## Ba6Si2SO [Pnma]
ML-r²SCAN+rVV10 and r²SCAN results
strongest infrared line's intensity: 1373 km/mol

## Ca6Te2Se2SO [P212121]
ML-r²SCAN+rVV10 and r²SCAN results
strongest infrared line's intensity: 721 km/mol

## Zn4Ta2O9 [P-3c1]
ML-r²SCAN+U and HSE06 results
strongest infrared line's intensity: 3735 km/mol

## Zn16Ag4Te3Se6S10 [P2_1/m]
ML-DFT-r2SCAN results
strongest infrared line's intensity: 835 km/mol

## Cu2Ti5O11 [C2/m]
ML-r²SCAN+U and HSE06 results
strongest infrared line's intensity: 5191 km/mol

## Ho2Cu(SO4)2(TeO3)2 [P-1]
ML-r²SCAN and HSE06 results
strongest infrared line's intensity: 2424 km/mol

## Ho2(SO4)3 [P2_13]
ML-DFT-r2SCAN results
strongest infrared line's intensity: 3859 km/mol

## BaSr2MgSe4 [P2/m]
ML-r²SCAN+rVV10 and r²SCAN results
strongest infrared line's intensity: 417 km/mol

## Li4Zn3SiGe2Au2S12 [Cc]
ML-DFT-r2SCAN results
strongest infrared line's intensity: 808 km/mol

## HoWO4F [C2/m]
ML-DFT-r2SCAN results
strongest infrared line's intensity: 1208 km/mol

## Ag2ZnSiS4 [Pc]
ML-DFT-r2SCAN results
strongest infrared line's intensity: 486 km/mol

## MnCoSi4 [I4_1/acd]
ML-DFT-r2SCAN results
strongest infrared line's intensity: 1783 km/mol